Estimates from a network trained on simulations for possibly hypothetical materials (not simulated directly):

A neutral vacant O site in Sr2FeNiBi2O12 (space group #139) (O-rich chemical potentials) was studied in ML-DFT (r2SCAN), where its defect formation enthalpy ΔHf equals 0.20 eV.

Within ML-DFT (r2SCAN), a neutral vacant Co site in BiAuCo3 (space group #161) (Co-rich chemical potentials) is found to have a defect formation enthalpy ΔHf of 0.16 eV.

Within ML-DFT (r2SCAN), a neutral vacant Zn site in Mg2Nb6Zn8Ga4Pt11 (space group #119) (Zn-rich chemical potentials) is found to have a defect formation enthalpy ΔHf of 1.87 eV.

A neutral vacant Mg site in SrMg2In (space group #63) (Mg-rich chemical potentials) was studied in ML-DFT (r2SCAN), where its defect formation enthalpy ΔHf equals 0.96 eV.

Within ML-DFT (r2SCAN), a neutral vacant Ni site in nickel(II) sulfide (NiS) (space group #84) (Ni-rich chemical potentials) is found to have a defect formation enthalpy ΔHf of 1.76 eV.

Within ML-DFT (r2SCAN), a neutral vacant Pd site in TaPd3 (space group #139) (Pd-rich chemical potentials) is found to have a defect formation enthalpy ΔHf of 2.11 eV.

Within ML-r2SCAN+rVV10, a neutral vacant As site in Ta4As4Br21N4Cl7 (space group #14) (As-rich chemical potentials) is found to have a defect formation enthalpy ΔHf of 2.75 eV.

A neutral Ga vacancy in La6GaTe3S2 (space group C2/m) (Ga-rich) was studied in ML-r2SCAN+rVV10, where its defect formation enthalpy ΔHf equals 2.04 eV.

Within ML-DFT (r2SCAN), a neutral vacant Zn site in VPt2Zn (space group #123) (Zn-rich chemical potentials) is found to have a defect formation enthalpy ΔHf of 1.86 eV.

Within ML-r2SCAN+U, a neutral O vacancy in Ca2Co2O5 (space group Pbcm) (O-rich) is found to have a defect formation enthalpy ΔHf of 1.98 eV.

A neutral Sb vacancy in Sb8Se3S9 (space group P-1) (Sb-rich) was studied in ML-r2SCAN+rVV10, where its defect formation enthalpy ΔHf equals 2.10 eV.

A neutral S vacancy in Bi2Sn2S5 (space group P-3m1) (S-rich) was studied in ML-DFT (r2SCAN), where its defect formation enthalpy ΔHf equals 1.53 eV.